Neural-network predictions for materials that may not exist:

With ML-r²SCAN+rVV10, we obtain for HgP4N2H4Cl2 [#12] a predicted gap slope with log volume of 1.30 eV.
Calculations on Ni3Zr4MgF24 [#8] with ML-r2SCAN yield a predicted gap slope with log volume of -0.06 eV.